Predictions of a model fitted to DFT for possibly hypothetical materials.

[ML-DFT (r2SCAN)] Zr5SiSb3 (space group P63/mcm, no. 193), (10-11) face: surface energy = 1.4 J/m2